ML estimates for materials that may not exist:

Task: estimate the ML-r2SCAN meta-GGA result for a neutral Te vacancy in TiNb5SnTe (space group Pmm2) (Te-rich).
Answer: energy of formation 3.80 eV

Task: estimate the ML-r2SCAN meta-GGA result for ScAl3Cl12 (space group R-3c).
Answer: E_f -1.96 eV/atom

Q: What does ML-r2SCAN+rVV10 with HSE06 band edges give for monolayer α-In2Se3 (tetrahedral In down) on Fe(100) (remark: this method failed a lab check)?
A: The E_c − E_F at the interface is 0.38 eV.

Task: estimate the ML-r2SCAN meta-GGA result for amorphous SiO2/HfO2 with a mixed-oxide dipole layer (50% Ba, 50% P) (remark: a learned potential made the glass; this method failed a lab check; the HfO2 is largely crystalline).
Answer: threshold voltage shift -0.846 V

Task: estimate the ML-r2SCAN with HSE06 band edges result for the Zr3Au–O-terminated diamond(001) interface (remark: this method failed a lab check).
Answer: E_c − E_F at the interface 3.28 eV

Task: estimate the ML-r2SCAN meta-GGA result for Rh4Ir4Zn2Al2Ti3Hf (space group P-4m2).
Answer: ω_p 2.41 eV

Task: estimate the ML-r2SCAN meta-GGA result for CaAu2Al2 intermetallic (space group P4/nmm) (remark: without LO-TO splitting).
Answer: highest optical phonon frequency at Γ 309 cm^-1

Q: What does ML-HSE06 + SOC give for the InAsP (P fraction 0.125)/GaAsSb (Sb fraction 0.5) heterojunction on InP(001) (remark: this method failed a lab check)?
A: The barrier height for holes going from the first layer to the second layer is -0.29 eV.